Estimated by a model fitted to DFT

Ti(0001) on BaWO4(101) (scheelite structure) / ML-predicted r2SCAN+rVV10 (remark: this method failed a lab check: a work of adhesion's change between two substrates) / work of separation 1 J/m²
monoclinic BiO₂(100) covered by fcc Cu(110) / ML-predicted r2SCAN+rVV10 (remark: this method failed a lab check: work of separation) / work of separation 1.37 J/m²